Crystal  Functional  Remark  Work of separation W_sep [J/m2]
Pm-3m SrTiO3(100) on F-43m AlP(100)  ML-r²SCAN+rVV10  this method failed a lab check  1.90
monoclinic Bi₂Se₃O₁₀(100) deposited on h-YInO₃(10-10)  ML-r²SCAN+rVV10  this method failed a lab check  1.02
rhombohedral Sb₂Te₂Se(0001) deposited on rhombohedral NaErS₂(0001)  ML-r²SCAN+rVV10  this method failed a lab check  0.30
Fm-3m Cs2TeBr6(100) on Cmcm Sr3Sn2O7(100)  ML-r²SCAN+rVV10  this method failed a lab check  0.24
cubic SrO(100) deposited on cubic MgAg(100)  ML-r²SCAN+rVV10  this method failed a lab check  0.95
orthorhombic YF₃(010) deposited on monoclinic Ga₄GeO₈(001)  ML-r²SCAN+rVV10  this method failed a lab check  0.93
orthorhombic W₂C(010) deposited on α-W(111)  ML-r²SCAN+rVV10  this method failed a lab check  5.96
tetragonal LaOF(100) deposited on cubic CaO(100)  ML-r²SCAN+rVV10  this method failed a lab check  0.84
cubic PtSn₂(111) deposited on trigonal BaSb₂O₆(10-12)  ML-r²SCAN+rVV10  this method failed a lab check  0.91
zircon-type ZrSiO₄(100) deposited on tetragonal SnO₂(100), lattice match 2  ML-r²SCAN+rVV10  this method failed a lab check  1.59
zinc-blende ZnTe(110) deposited on α-W(100)  ML-r²SCAN+rVV10  this method failed a lab check  2.42
hexagonal ScAl₃C₃(0001) deposited on trigonal Mg₄Ta₂O₉(0001)  ML-r²SCAN+rVV10  this method failed a lab check  2.40
α2-Ti₃Al(0001) deposited on tetragonal TaO₂(100)  ML-r²SCAN+rVV10  this method failed a lab check  3.45
P6/mmm ThIr5(10-10) on P63/m AcCl3(10-10)  ML-r²SCAN+rVV10  this method failed a lab check  0.85
tetragonal Sr₂Nb₅O₉(001) deposited on fcc Au(111), lattice match 2  ML-r²SCAN+rVV10  this method failed a lab check  1.60
cubic YNiBi(100) deposited on cubic GaP(100)  ML-r²SCAN+rVV10  this method failed a lab check  2.00